Rough figures, taken from calculations and perturbed at random.

When an yttrium–aluminum defect pair (Y_Ti–Al_Ti) in anatase TiO2 is treated with approximate HSE06, the binding energy of the complex for neutral pair from neutral constituents (positive means attraction) is about 0.8 eV.
At the approximate HSE06 level, the E(-1/-3) - E_VBM for Al on Hf's site next to Ca on Hf's site in monoclinic HfO2 (P21/c) (remark: the host may rearrange around Al_Hf–Ca_Hf(-1)) is 2.0 eV.
When Na_i migration in MgO (1+ charge state) is treated with approximate r2SCAN, the migration barrier in all three dimensions is about 0.83 eV.
Note on As migration by the vacancy mechanism in Si (Fd-3m, diamond-cubic, on Si's site, paired with a vacancy of Si, charge -1, unpaired electrons: 2) (remark: If the spin changes on the way, to 0 unpaired electrons, the barrier in r2SCAN could be as low as 1.15 eV; If the spin changes on the way, to 0 unpaired electrons, the barrier in HSE06 could be as low as 1.19 eV): highest saddle-point energy for solute jumps with approximate HSE06 is about 1.07 eV.
Note that the approximate r2SCAN E(-1/-2) - E_VBM for a magnesium–germanium defect pair (Mg_C–Ge_C) in cubic diamond (C) is about 4.42 eV.
The ΔEm for migration in the (0 0 1) plane obtained with approximate r2SCAN for Ge_i migration in bulk 2H-MoS2 (neutral charge state) (remark: r2SCAN's barrier changed by -0.16 eV from the smaller supercell to the larger, so it may not be converged in the cell's size) is 0.92 eV.
Based on approximate r2SCAN, the E(-2/-3) - E_VBM for a germanium–carbon defect pair (Ge_Al–C_Al) in α-Al2O3 (remark: C_Al–Ge_Al(-2) has rearranged away from the named sites; the host may rearrange around C_Al–Ge_Al(-2); C_Al–Ge_Al(-3) has rearranged away from the named sites; the host may rearrange around C_Al–Ge_Al(-3)) is estimated at 6.0 eV.
For C_i migration in rhombohedral LiTaO3 (4+ charge state) (remark: In r2SCAN a form with the displaced host atom further from the guest, or the host further rearranged, lies up to 0.2 eV below the lowest compact form), the migration barrier in all three dimensions expected from approximate HSE06 is about 1.14 eV.
The value we adopt for the approximate PBE0 E(-1/-2) - E_VBM of a fluorine–niobium defect pair (F_i–Nb_Hf) in monoclinic HfO2 (P2_1/c, no. 14) (remark: Nb_Hf–F_i can rearrange into a lower defect) is 5.10 eV.
The binding energy of the complex for F_O⁺¹ + V_Hf⁰ ⇌ (F_O–V_Hf)⁺¹ (positive means attraction) that approximate HSE06 assigns to a vacancy–fluorine defect pair (V_Hf–F_O) in monoclinic HfO2 (remark: the host may rearrange around F_O–v_Hf(+1); the host may rearrange around v_Hf(0)) is about 0.4 eV.
Next is Pm-3m NiAl(111) on P4/nmm HfSiS(001), where approximate r2SCAN+rVV10 puts the work of interfacial separation at about 1.80 J/m^2.
For reference, the approximate r2SCAN+rVV10 work of interfacial separation for monoclinic Cu6Sn5(100) on rhombohedral Ni3S2(01-12) is about 1.7 J/m^2.
At the approximate r2SCAN level, the upper bound to the energy barrier for migration in three dimensions for F migration by the interstitial mechanism in ZrSiO4 (I41/amd, zircon-type, charge +1) (remark: At the highest saddle the closed shell isn't the lowest electronic state) is 1.41 eV.
